These calculated values have been blurred a little, so none is exact

m-HfO₂, In–In defect pair (In_Hf–In_Hf)
functional: approximate HSE
complex binding energy for In_Hf× + In_Hf× ⇌ (In_Hf–In_Hf)× (positive if bound): 1.1 eV

zinc-blende AlAs (F-43m), Si on Al's site next to a vacancy of Al
functional: approximate HSE
remark: Si_Al–v_Al can rearrange into a lower defect
charge-state transition level (+1/0) referenced to the VBM: 0.25 eV

zinc-blende ZnS (F-43m), Mnᵢ diffusion, doubly positive, unpaired electrons: 5
functional: approximate r²SCAN
migration barrier for 3D diffusion: 0.71 eV

fluorite-type CaF₂ (Fm-3m), Auᵢ diffusion, singly positive
functional: approximate HSE
migration barrier for 3D diffusion: 1.14 eV

tetragonal SrTiO₃ (I4/mcm), interstitial vanadium diffusion, net charge +5
functional: approximate r²SCAN
migration barrier for 3D diffusion: 2.11 eV

ordered ferroelectric HfZrO₄ (Pc), Gaᵢ diffusion, singly positive
functional: approximate HSE
barrier to migration in the [1 0 0] direction: 1.4 eV

α-SnO (P4/nmm), Na on Sn's site next to Na on Sn's site
functional: approximate HSE
complex binding energy for Fermi level in the middle of the gap (positive if bound): 0.15 eV

bixbyite Y₂O₃, Al–O defect pair (Al_Y–Oᵢ)
functional: approximate HSE
complex binding energy for Al_Y• + Oᵢ• ⇌ (Al_Y–Oᵢ)•• (positive if bound): 1.34 eV

4H-SiC, As–vacancy defect pair (As_Si–V_Si)
functional: approximate HSE
remark: As_Si–v_Si can rearrange into a lower defect; v_Si can rearrange into a lower defect
complex binding energy for As_Si• + V_Si′′ ⇌ (As_Si–V_Si)′ (positive if bound): 1.64 eV

GaN, C–Zn defect pair (C_N–Zn_Ga)
functional: approximate HSE
charge-state transition level (+4/-1) referenced to the VBM: 0.87 eV

ZnSe, Fᵢ diffusion, singly negative
functional: approximate r²SCAN
migration barrier for 3D diffusion: 1.03 eV

AlN, N-vacancy-assisted migration of N-site S, doubly positive
functional: approximate HSE
remark: The guest and the vacancy have formal charges of one sign, so they may repel, and be kept together only by the definition
migration energy in the (0 0 1) plane: 5.13 eV